crystal; space group; functional; electronic part of the relative permittivity (εel)
LaF3; P63cm; ML-HSE06 hybrid DFT; 2.59